Formula; Space group; Functional; E_CB2 − E_CB1 [eV]
Sm2Sc3Sb3Se12; P1, No. 1; ML-r²SCAN+rVV10; 0.2
Y2ScNbO7; Imma, No. 74; ML-r2SCAN meta-GGA; 0.2
Rb2LiDyCl6; Fm-3m, No. 225; ML-r²SCAN+rVV10; 0.0
Ca3H5Br; Cmcm; ML-r2SCAN meta-GGA; 0.3
Rb4Mg3SnBr12; Im-3m, No. 229; ML-r²SCAN+rVV10; 0.4
PaO(PO4); C2/c, No. 15; ML-r2SCAN meta-GGA; 0.0
Ba3Sr2SnBiAs5; P2_1/m, No. 11; ML-r²SCAN+rVV10; 0.2
SmPO4 (samarium(III) phosphate); I4_1/a, No. 88; ML-r2SCAN meta-GGA; 0.0
TlMnICl2; P2_1/m, No. 11; ML-r²SCAN+rVV10; 0.1
B16H16N2O3Se; P-1, No. 2; ML-r²SCAN+rVV10; 0.1
Cs4RbLi3Zn4Br16; P21/m; ML-r²SCAN+rVV10; 0.5
RbTiO(NO3)3; P21; ML-r²SCAN+rVV10; 0.0